CaFeNb3 (Pm-3m, #221)
functional: ML-r2SCAN meta-GGA
imaginary part of the dielectric constant at a wavelength of 633 nm: 26.4